Surrogate-model predictions

formula  method  remark  result
bcc Mo(111)/trigonal Er₂O₂Se(0001) interface  ML-predicted r²SCAN+rVV10  this method failed a lab check: work of separation  separation work 1.94 J m⁻²
L10 MnPt(001)/trigonal CaZn₂As₂(101̄1) interface  ML-predicted r²SCAN+rVV10  this method failed a lab check: work of separation  separation work 2.13 J m⁻²
hexagonal La(0001)/rhombohedral CaCN₂(011̄2) interface  ML-predicted r²SCAN+rVV10  this method failed a lab check: work of separation  separation work 0.82 J m⁻²
P63/mmc Ru(10-10) on Immm Li2PdO2(011)  ML-predicted r²SCAN+rVV10  this method failed a lab check: work of separation  separation work 1.49 J m⁻²
Pmmn TaNi3(001) on Pm-3m Cu3Au(100)  ML-predicted r²SCAN+rVV10  -  separation work 3.8 J m⁻²
Pm-3m MgPd(110) on Pm-3m LaZn(111)  ML-predicted r²SCAN+rVV10  -  separation work 2.13 J m⁻²
monoclinic ZnV₂O₆(201)/tetragonal SrO₂(001) interface  ML-predicted r²SCAN+rVV10  -  separation work 0.46 J m⁻²
trigonal PtSe₂(0001)/β′-TaRu(111) interface  ML-predicted r²SCAN+rVV10  -  separation work 2.04 J m⁻²
Pd(111) bonded to rutile-structured GeO₂(110)  ML-predicted r²SCAN+rVV10  this method failed a lab check: a work of adhesion's change between two substrates  ideal work of separation (W_sep) 1.09 J m⁻²
R-3m LiCoO2(10-14) on P-43m Cu3VSe4(100)  ML-predicted r²SCAN+rVV10  -  separation work 0.84 J m⁻²
I41md NbAs(001) on P6/mmm SrAg5(0001)  ML-predicted r²SCAN+rVV10  -  separation work 2.69 J m⁻²
I4/mmm TiAl3(101) on Fm-3m NaCl(100)  ML-predicted r²SCAN+rVV10  this method failed a lab check: work of separation  separation work 0.29 J m⁻²
β-CdUO₄(010)/monoclinic AlNbO₄(001) interface  ML-predicted r²SCAN+rVV10  -  separation work 0.86 J m⁻²
hexagonal Mg(101̄0)/cubic ZrO₂(111) interface  ML-predicted r²SCAN+rVV10  this method failed a lab check: work of separation  separation work 0.83 J m⁻²
cubic ZrRh₃(110)/perovskite LaRhO₃(100) interface  ML-predicted r²SCAN+rVV10  this method failed a lab check: work of separation  separation work 3.32 J m⁻²
trigonal Ag₂BaS₂(101̄1)/rhombohedral KLuS₂(0001) interface  ML-predicted r²SCAN+rVV10  -  separation work 0.47 J m⁻²
Fm-3m Au(110) on I41md NbAs(001)  ML-predicted r²SCAN+rVV10  -  separation work 3.41 J m⁻²
hexagonal Pd₂Si(0001)/A-type Nd₂O₃(0001) interface  ML-predicted r²SCAN+rVV10  this method failed a lab check: work of separation  separation work 1.35 J m⁻²
L12 CuAu₃(100)/hexagonal Mg(0001) interface  ML-predicted r²SCAN+rVV10  -  separation work 2.71 J m⁻²
I41/amd MoB(001) on I4/mmm Gd2BiO2(103)  ML-predicted r²SCAN+rVV10  -  separation work 1.97 J m⁻²
Sr(001) on Co-ended CoSi(111) (FeSi structure)  ML-predicted r²SCAN+rVV10  this method has passed no lab check, and failed one on pairs that react  ideal work of separation (W_sep) 1.95 J m⁻²
monoclinic Pt₆Si₅(001)/hexagonal Cd(101̄0) interface  ML-predicted r²SCAN+rVV10  -  separation work 2.21 J m⁻²
C2/m TaAs2(20-1) on Pm-3m CoGa(110)  ML-predicted r²SCAN+rVV10  -  separation work 2.11 J m⁻²
tetragonal CuAl₂(211)/tetragonal SrS₂(001) interface  ML-predicted r²SCAN+rVV10  this method failed a lab check: work of separation  separation work 1.97 J m⁻²